Estimates, from a fitted model

Columns: ML-estimated volume per atom [Å³]; ML-estimated modulus of compression [GPa]
Ba₂Zn₃Se₆O₁₈ is 15.4 38.7
Rb₂B₈H₁₀ZnSe₂ is 13.6 17.4
NaPrP₄O₁₂ (space group P2₁/c, no. 14) is 13.0 59
HoB₂Ni₃ (space group P6/mmm, no. 191) is 11.3 186
Ca₃GaP₃ is 23 56
SrLiIn is 29 27.8
Y₅Si₂Ge₂ (space group P2₁/c, no. 14) is 23 79
HoCrTe₂H₇C₄O₂ is 14.2 17.7
SmP₂W₂IO₁₅ is 14.2 63
C₁₆H₂₆CuF₁₂B₂O₃ is 9.9 10.2
Ca₀.₁₁Ba₀.₈₉RuGeO₅ is 14.3 89
TlSn₂Br₅ is 31 18.0
GaH₁₀C₅ is 10.1 8.8
SrCr₂Ge₄S₆ is 21 45.1
Sr2La2Si2Se3O6 is 18.1 74
LaS₀.₉₆Se₀.₀₄F is 19.2 94